Crystal  Space group  Functional  Remark  Estimated band-gap energy [eV]
BaSrInO3Cl  P4/nmm  ML-HSE  -  3.65
rhodium phosphate  Cmcm  ML-HSE  -  2.88
SnVO3(AsO4)  P-1  ML-HSE  -  4.27
LiCrAs2O7  P4/nbm  ML-HSE  -  4.61
HoCoMg  P63/mmc  ML-HSE  4f levels left out  0.00
C10H8Br2N2Bi  P-1  ML-HSE  -  2.94
K4CaMo3O12  R3m  ML-GW (G₀W₀@r²SCAN)  -  7.09
TlBr2F8  C2/m  ML-HSE  -  1.17
ZrPt6Sn  P4/mmm  ML-HSE  -  0.00
TiMoBi4C6O6F26  P1  ML-HSE  -  2.43
NaVWO6  Pna21  ML-DD-r²SCANH with spin-orbit coupling  -  4.07
Zn5In4Ga4S17  I-4  ML-HSE  -  2.88